Estimates, from a fitted model

# ML-estimated elastic constant C11 [GPa]; ML-estimated enthalpy of formation [eV/atom]; ML-estimated Debye temperature [kelvins]; ML-estimated bulk modulus K [GPa]
NiTi₉LaSb₂₁As, 167 -0.52 300 90
Ni₂LiB₂C, 258 -0.26 530 162
Ti₀.₉Al₀.₁, 169 -0.12 430 103
Er₀.₂₅La₀.₇₅ (P6₃/mmc), 49.9 -0.06 150 31.6
Hf₀.₉Ti₀.₁C₀.₉₄, 494 -1.07 570 239
Ni0.99In0.01, 256 -0.01 460 185
Al0.8Co6.32W0.8448Mo0.0352, 283 -0.09 460 209
W₀.₈₈Hf₀.₁₂, 449 -0.06 350 278
V₀.₄₁Cu₀.₅₉, 218 0.07 400 156
F, 6.3 -0.22 160 4.01
Rb11Mn3Cd2Br21, 28.4 -1.72 140 16.3
Eu₀.₀₄Sm₀.₉₆, 55 -0.02 160 34.9
CsBaF₃ (Pm-3m), 68 -3.64 230 37.0
BaLa₁.₂Ce₀.₈PdO₅, 190 -2.99 340 115
Ir₀.₉Pd₀.₁, 546 0.02 380 325
BiAgLi₂Cl₆, 39.7 -1.33 180 28.4